Estimates from a network trained on simulations for materials that may not exist

ML-r2SCAN+rVV10 predicts that (SnO2)0.557(TeO2)0.268(HfO2)0.144(In2O3)0.031 glass (remark: a learned potential made the glass) has a Young's modulus (Y) of 100 GPa.

ML-r2SCAN+rVV10 with HSE06 band edges predicts that I4/mmm RbAgO(100) on C2/m Ca3V2O8(201) has a valence band offset (film relative to the substrate) of 2.17 eV.

ML-r2SCAN with HSE06 band edges gives Lu deposited on AlN(10-10) (remark: this method failed a lab check) an Ec − EF at the interface of 2.35 eV.

ML-r2SCAN+D4 gives vanadium monoselenide (VSe) (Cmc2_1, No. 36) an isotopically pure average lattice thermal conductivity at 300 K (r2SCAN, BTE) of 12.5 W/m·K.

an ML model of the study of adsorption in HSE06 (starting from r2SCAN's structures) predicts that the (100) surface of Ge3AsP3Se2 (Pbcn) has a DFT-HSE06 adsorption energy of atomic nitrogen of 1.84 eV.

ML-r2SCAN+rVV10 gives the (111) surface of SrSc4Au5 (P4/mmm) a surface formation energy of 1.30 J/m².

ML-r2SCAN+rVV10 with HSE06 band edges predicts that monolayer ZrS2 on ZrN(100) (remark: this method failed a lab check) has an Ec − EF at the interface of 0.29 eV.

ML-r2SCAN+rVV10 gives SrV2O6(100) covered by Au2O3(100) (remark: this method failed a lab check) a work of separation W_sep of 0.61 J/m².